# Estimates from a network trained on simulations

crystal	theory	unrelaxed work of adhesion [J/m2]
monolayer ZrSe3 on Rh(100)	ML-r2SCAN+rVV10	2.52